1L-MoS₂ in contact with Pt(110) by ML-r2SCAN+rVV10 with HSE06 band edges (remark: this method failed a lab check) -> electron injection barrier 0.89 eV
triclinic Sr₃LiSi₂P₆ [No. 2], at a temperature of 300 K by ML-r2SCAN+rVV10 -> isotope-pure lattice thermal conductivity (LTC) 1.89 W/(m K)
(011̄2) rhombohedral MnHfCl₆ surface [No. 148] by ML-r2SCAN+U+rVV10 -> ionisation energy 7.59 eV
tetragonal Ag₄Sn [No. 87] by ML-r2SCAN -> bulk modulus B 93 GPa